Approximate values from a learned model for real and hypothetical materials (not calculations):

ML-DFT-r2SCAN run on La2ScCuS5 (space group I-4) finished: elastic constant C66 = 45.8 GPa
ML-DFT-r2SCAN run on Zr12AgAl3 (space group P4/mmm, tetragonal) finished: elastic constant C66 = 66.5 GPa
ML-r2SCAN+U run on Nd2Hf2O7 (space group P21/c) finished: elastic constant C66 = 72.6 GPa
ML-DFT-r2SCAN run on CsAcTa2O7 (space group P4/mmm, tetragonal) finished: elastic constant C66 = 69.2 GPa
ML-DFT-r2SCAN run on Hf3ZrSi4O16 (space group P-4m2, tetragonal) finished: elastic constant C66 = 72.4 GPa
ML-DFT-r2SCAN run on Be5BPd8Rh (space group P4/nmm, tetragonal) finished: elastic constant C66 = 83.4 GPa
ML-DFT-r2SCAN run on SrAs2N4 (space group Cc, monoclinic) finished: elastic constant C66 = 33.5 GPa
ML-DFT-r2SCAN run on GeMo2TeO9 (space group P21, monoclinic) finished: elastic constant C66 = 31.9 GPa
ML-DFT-r2SCAN run on LaNi2Zn4 (space group P42/mnm, tetragonal) finished: elastic constant C66 = 40.1 GPa
ML-DFT-r2SCAN run on CaTi(AsO4)2 (space group C2/m, monoclinic) finished: elastic constant C66 = 47.7 GPa
ML-DFT-r2SCAN run on CuZn13 (space group C2/m) finished: elastic constant C66 = 37.6 GPa
ML-DFT-r2SCAN run on Mn3NiN4 (space group I-42m, tetragonal) finished: elastic constant C66 = 65.5 GPa
ML-r2SCAN+U run on Mg2NiV3O8 (space group C2, monoclinic) finished: elastic constant C66 = 57.6 GPa
ML-DFT-r2SCAN run on ScMoCoSi2 (space group Pm) finished: elastic constant C66 = 128.9 GPa
ML-r2SCAN+rVV10 run on BaMgTeSe (space group Pmm2, orthorhombic) finished: elastic constant C66 = 22.3 GPa
ML-DFT-r2SCAN run on Sr3CaF8 (space group I4/mmm, tetragonal) finished: elastic constant C66 = 36.6 GPa